Estimated by a model fitted to DFT

With surrogate HSE06, we obtain for a defect pair of substitutional N on the O site and a vanadium interstitial in m-zirconia a pairing energy for N_O⁻ + vanadium_i³⁺ ⇌ (N_O-vanadium_i)²⁺ (isolated defects minus complex) of 1.53 eV.
Calculations on Zn on Ga's site next to interstitial Fe in zinc-blende GaAs (F-43m) with ML-estimated HSE06 yield a pairing energy for p-type limit, E_F = E_v (isolated defects minus complex) of 0.5 eV.
Calculations on Y on Ga's site next to interstitial Fe in wurtzite GaN (P63mc) with ML-predicted HSE06 yield a pairing energy for Y_Ga⁰ + Fe_i⁺ ⇌ (Y_Ga-Fe_i)⁺ (isolated defects minus complex) of 0.2 eV.
With ML-estimated HSE06, we obtain for a C–Si defect pair (C_O–Si_i) in α-quartz silica (No. 154) a pairing energy for C_O²⁻ + Si_i⁰ ⇌ (C_O-Si_i)²⁻ (isolated defects minus complex) of 2.21 eV.
With estimated HSE06, we obtain for a Mo–W defect pair (MoSn–WSn) in romarchite (tin monoxide) a pairing energy for Mo_Sn⁺ + W_Sn⁺ ⇌ (Mo_Sn-W_Sn)²⁺ (isolated defects minus complex) of 0.22 eV.
With ML-predicted HSE06, we obtain for Hf on Si's site next to interstitial Cu in ZrSiO4 (I41/amd) a pairing energy for neutral defects (isolated defects minus complex) of 0.46 eV.
With surrogate HSE06, we obtain for a Mg–Nb defect pair (MgGa–NbIn) in IGZO (No. 10) (chemically ordered alloy) a pairing energy for n-type limit, E_F = E_c (isolated defects minus complex) of 0.7 eV.
Calculations on a Ti–W defect pair (TiIn–WIn) in bixbyite indium oxide with estimated HSE06 yield a pairing energy for Ti_In⁺ + W_In³⁺ + e⁻ ⇌ (Ti_In-W_In)³⁺ (isolated defects minus complex) of -0.51 eV.
Calculations on Ga on C's site next to P on Si's site in 3C-SiC (F-43m) with estimated HSE06 yield a pairing energy for neutral defects (isolated defects minus complex) of 2.38 eV.
With ML-predicted HSE06, we obtain for B on Al's site next to Sb on Al's site in wurtzite AlN (P63mc) a pairing energy for n-type limit, E_F = E_c (isolated defects minus complex) of 0.96 eV.
With estimated HSE06, we obtain for a Ga–Re defect pair (GaLa–ReLa) in rhombohedral lanthanum aluminate a pairing energy for E_F = E_v + E_g/2 (isolated defects minus complex) of 0.33 eV.
Calculations on a C–C defect pair (C_Ge–C_i) in germanium with ML-HSE06 yield a pairing energy for C_Ge⁰ + C_i⁰ ⇌ (C_Ge-C_i)⁰ (isolated defects minus complex) of 1.49 eV.
Calculations on a Ge–In defect pair (GeZn–InZn) in zinc selenide with ML-HSE06 yield a pairing energy for Ge_Zn²⁺ + In_Zn⁺ ⇌ (Ge_Zn-In_Zn)³⁺ (isolated defects minus complex) of -0.62 eV.
Calculations on a vacancy–Fe defect pair (Vac_O–Fe_i) in baddeleyite-type hafnium oxide with surrogate HSE06 yield a pairing energy for Vac_O⁻ + Fe_i⁰ ⇌ (Vac_O-Fe_i)⁻ (isolated defects minus complex) of 1.28 eV.
With ML-estimated HSE06, we obtain for an As–Mg defect pair (AsO–MgZn) in zinc oxide a pairing energy for As_O²⁺ + Mg_Zn⁰ ⇌ (As_O-Mg_Zn)²⁺ (isolated defects minus complex) of 0.14 eV.
Calculations on an As–Sn defect pair (AsTi–SnSr) in antiferrodistortive strontium titanate with surrogate HSE06 yield a pairing energy for As_Ti⁺ + Sn_Sr²⁺ ⇌ (As_Ti-Sn_Sr)³⁺ (isolated defects minus complex) of 0.11 eV.
With estimated HSE06, we obtain for Sr on B's site next to interstitial H in cubic BAs (F-43m) a pairing energy for Sr_B⁻ + H_i⁰ ⇌ (Sr_B-H_i)⁻ (isolated defects minus complex) of 0.57 eV.
Calculations on a F–Mn defect pair (F_i–Mn_i) in cubic diamond (carbon) with estimated HSE06 yield a pairing energy for F_i⁻ + Mn_i²⁺ ⇌ (F_i-Mn_i)⁺ (isolated defects minus complex) of 3.01 eV.
Calculations on a Cl–Na defect pair (Cl_i–Na_i) in silicon with ML-estimated HSE06 yield a pairing energy for Cl_i⁰ + Na_i⁺ + e⁻ ⇌ (Cl_i-Na_i)⁰ (isolated defects minus complex) of 0.6 eV.
Calculations on an In–S defect pair (InAl–SO) in alpha-alumina with surrogate HSE06 yield a pairing energy for In_Al²⁻ + S_O⁰ ⇌ (In_Al-S_O)²⁻ (isolated defects minus complex) of 0.81 eV.
With estimated HSE06, we obtain for N on O's site next to Sb on Y's site in cubic Y2O3 (Ia-3) a pairing energy for neutral defects (isolated defects minus complex) of 1.54 eV.
With estimated HSE06, we obtain for a La–F defect pair (La_Hf–F_i) in ordered Hf0.5Zr0.5O2 (No. 7) (chemically ordered alloy) a pairing energy for La_Hf⁻ + F_i⁻ ⇌ (La_Hf-F_i)²⁻ (isolated defects minus complex) of 0.45 eV.
With ML-HSE06, we obtain for As on N's site next to Li on B's site in BN (F-43m) a pairing energy for n-type limit, E_F = E_c (isolated defects minus complex) of -0.33 eV.
Calculations on an Al–Sr defect pair (AlSi–SrSi) in β-silicon nitride (No. 176) with estimated HSE06 yield a pairing energy for Al_Si⁻ + Sr_Si⁰ ⇌ (Al_Si-Sr_Si)⁻ (isolated defects minus complex) of 0.4 eV.